Estimates, from a fitted model

For each compound: ML-estimated static dielectric constant; ML-estimated coefficient of linear thermal expansion [ppm/°C]; ML-estimated bulk modulus B [GPa]; ML-estimated Debye temperature θ_D [K]
N4Na2O8Sn, 6.7 29.9 28.4 300
erbium titanium niobium oxide ErTiNbO6, 25.5 7.6 160 480
erbium chromium cobalt oxide ErCr3Co3O15, 9.2 8.4 80 420
BH6NO6P2, 4.68 27.1 21.8 380
manganese sodium oxide MnNa2O3, 10.2 18.8 88 510
Fe1.82Sb0.18O4, 21.4 9.0 150 520
CsKO5Si2 (P2_1, no. 4), 6.4 17.2 39.9 350
I2MoO, 9.4 17.9 28.1 160
As2Ga3Sb, 14.3 6.4 68 310
Ge2O15Zn5Zr3 (R3m, no. 160), 18.3 7.8 172 480
cesium magnesium tungsten selenide Cs2Mg2WSe6, 8.1 22.2 16.5 140
CaH6O6Sr2, 8.8 14.6 34.4 360
barium gallium oxide BaGa2O4 (Pnma, no. 62), 11.2 9.2 81 360
C4KO5V, 5.6 17.8 33.4 340
Zn1.8In0.2134Mn0.0066TiO4, 24.5 9.0 168 490
H4ZnSi3BrF3O3, 4.68 20.7 13.7 230
Hf0.75Eu0.25O1.943 (Fm-3m), 20.2 6.2 175 410
H2O5WZn, 8.7 12.0 57 320
TePbSeO6, 20.0 17.1 47.2 230
O9Si3ZnZr, 7.5 0.3 152 600
As2Bi4O11, 34.7 9.8 83 280
Mn2NdNbO6, 26.9 9.0 143 440
Li2BrNO3, 5.4 35.1 23.3 280
FSSi, 6.6 18.8 14.0 240
magnesium nickel palladium oxide MgNiPdO4 (Imma, no. 74), 9.3 8.8 159 470
CaSnGeO5, 14.6 8.0 112 460
DyO6SbZr, 18.0 5.2 169 490
PbSn0.7Hf0.3O3, 166 7.8 118 340
calcium strontium ruthenium oxide Ca1.92Sr0.08RuO4, 13.0 10.0 127 400
CsCa3Cu6SbO11, 11.8 12.7 89 370
iron manganese scandium sulfide Fe0.92Mn0.08Sc2S4, 13.2 8.0 81 360
aluminum indium nitride Al0.92In0.08N, 9.6 4.2 197 840